# ML estimates for materials that may not exist (not simulated directly)

With ML-r2SCAN meta-GGA, we obtain for Ca2Ir4SnSb3 (P-4m2) a C$_{abs}$/V of a small sphere in water (700–1350 nm) of 6.09 μm²/μm³. Calculations on Rb2KBaF5 (P4/mmm, No. 123) with ML-r2SCAN shifted to the HSE06 gap yield a predicted absorption onset relative to the band gap of 0.306 eV.